Machine-learning estimates, not calculations

In(101)/V(110) junction by ML-estimated r²SCAN+rVV10 → ideal work of separation 2.8 J/m^2
NaF(100)/ferroelectric orthorhombic HfO$_2$(110) junction by ML-estimated r²SCAN+rVV10 → ideal work of separation 1.07 J/m^2
tetragonal YSi$_2$(103)/P(010) junction by ML-estimated r²SCAN+rVV10 (remark: this method failed a lab check: work of separation) → ideal work of separation 0.46 J/m^2
CoAl(100)/NbAs(103) junction by ML-estimated r²SCAN+rVV10 → ideal work of separation 4.18 J/m^2
Th(100)/LaBO$_3$(101) junction by ML-estimated r²SCAN+rVV10 (remark: this method failed a lab check: work of separation) → ideal work of separation 1.09 J/m^2
Pm-3m MgAu(110) on Pm-3m NiAl(110) by ML-estimated r²SCAN+rVV10 → ideal work of separation 2.38 J/m^2
BaAgP(0001)/hexagonal BN(0001) junction by ML-estimated r²SCAN+rVV10 → ideal work of separation 0.36 J/m^2
Pm-3m CoAl(100) on Fm-3m ScSb(100) by ML-estimated r²SCAN+rVV10 → ideal work of separation 3.33 J/m^2
Cmcm Fe3Al2Si4(001) on R-3m HgIn(10-14) by ML-estimated r²SCAN+rVV10 → ideal work of separation 2.13 J/m^2
LaPb$_3$(100)/BaCu$_2$O$_2$(001) junction by ML-estimated r²SCAN+rVV10 (remark: this method failed a lab check: work of separation) → ideal work of separation 1.61 J/m^2
SrSn(111)/Hf$_2$Ge(101) junction by ML-estimated r²SCAN+rVV10 → ideal work of separation 1.59 J/m^2
Hf(0001) on MgGa2O4(001) (spinel structure) by ML-estimated r²SCAN+rVV10 (remark: this method failed a lab check: a work of adhesion's change between two substrates) → ideal work of separation 2.28 J/m^2
Ir(111)/orthorhombic perovskite-structured LaScO$_3$(001) by ML-estimated r²SCAN+rVV10 (remark: this method failed a lab check: a work of adhesion's change between two substrates) → ideal work of separation 1.54 J/m^2
LaPb$_3$(100)/LiC(011) junction by ML-estimated r²SCAN+rVV10 (remark: this method failed a lab check: work of separation) → ideal work of separation 0.79 J/m^2
P6/mmm YB2(10-11) on Pnnm CuSe2(010) by ML-estimated r²SCAN+rVV10 → ideal work of separation 2.41 J/m^2
Ag(001)/tungsten carbide-structured MoC(10$\bar{1}$0) by ML-estimated r²SCAN+rVV10 (remark: this method has passed no lab check, and failed one on pairs that react) → ideal work of separation 2.56 J/m^2
PtCoO$_2$(01$\bar{1}$2)/CuAu$_3$(110) junction by ML-estimated r²SCAN+rVV10 → ideal work of separation 1.85 J/m^2
Y(0001)/Pb-terminated tetragonal perovskite-structured PbTiO$_3$(100) by ML-estimated r²SCAN+rVV10 (remark: this method failed a lab check: a work of adhesion's change between two substrates) → ideal work of separation 1.86 J/m^2
Pt$_2$Si(112)/Mn$_2$Au(001) junction by ML-estimated r²SCAN+rVV10 → ideal work of separation 3.27 J/m^2
Th$_2$N$_2$Te(101)/NaYS$_2$(0001) junction by ML-estimated r²SCAN+rVV10 → ideal work of separation 1.34 J/m^2
Sr$_2$ZnN$_2$(110)/ZnCN$_2$(110) junction by ML-estimated r²SCAN+rVV10 → ideal work of separation 1.3 J/m^2
I41md NbAs(001) on P21/m TaSe3(001) by ML-estimated r²SCAN+rVV10 → ideal work of separation 3.23 J/m^2
Cmcm Zr3AlN(021) on P-3m1 ZrTe2(0001) by ML-estimated r²SCAN+rVV10 → ideal work of separation 1.54 J/m^2
TiSi$_2$(010) (Cmcm)/KCl(100) junction by ML-estimated r²SCAN+rVV10 (remark: this method failed a lab check: work of separation) → ideal work of separation 0.4 J/m^2